Throughout this document, values are a machine-learned model's estimates of what the named functional would produce, not calculations or measurements. Some random noise has been added.

Note that the ML-predicted r2SCAN segregation energy per dopant atom for a single Cl interstitial at the Si(001) face beneath a layer of amorphous SnO2 (remark: an idealized interface; a learned potential made the glass) is -3.0 eV.
Property: neutral complex binding energy; system: a pair of adjacent defects in SiO2 comprising a single C atom replacing Si and substitutional Cr on the Si site; ML-predicted HSE06 value: about 1.2 eV.
The value we adopt for the ML-predicted r2SCAN+rVV10 work of separation (relaxed, with the impurity staying on whichever surface gives the lower energy) of β-YF3-type YF3(010) covered first with 5.4e14 Si atoms per square centimetre and then with Cu(111) (remark: this method failed a lab check: a work of adhesion's change between two substrates) is 0.3 J/m2.
[ML-predicted r2SCAN] The dopant segregation energy (best interface site relative to the semiconductor interior, negative if the interface is preferred) for Ge on the Si sublattice at the junction of Ga (α-gallium) and Si(001) (remark: an idealized interface) is about -0.3 eV.
Based on ML-predicted r2SCAN, the segregation energy for interstitial Fe at the interface of Ge(001) with an overlayer of amorphous La0.6Al0.4O1.5 (remark: an idealized interface; a learned potential made the glass) is estimated at about -1.7 eV.
Using ML-predicted r2SCAN, we find that the relaxed work of separation (cost per unit area of detaching the film, with the impurity on the more favourable face) for an overlayer of Ir(111) on ruthenium diboride-type OsB2(110) with 1.2e15 H atoms per square centimetre at the buried interface (remark: not checked against measurements) is about 1.11 J/m2.
For a complex of the Ti_Si substitutional defect and one Sb atom in place of a host Zr atom at nearest-neighbour separation in zircon, ZrSiO4, ML-predicted HSE06 gives the neutral-state binding energy as about 1.07 eV.
According to ML-predicted HSE06, the interstitial-to-cluster binding energy for an interstitial Ti atom attached to a monovacancy with three Ga substituted in its first shell in silicon (remark: all defects neutral) equals 1.9 eV.
Our ML-predicted r2SCAN estimate of the interface segregation energy (referenced to the dopant inside the semiconductor, negative if the best interface site attracts it) for one Zn atom in place of a host Si atom at the junction of ZrIr2 and SiGe(001) (remark: an idealized interface) is -1.8 eV.
This section concerns substitutional Mn on the Cd site immediately neighbouring P on the Te sublattice in CdTe (F-43m), whose pairing energy (isolated neutral defects minus neutral pair, positive if bound) in ML-predicted HSE06 is 1.58 eV.
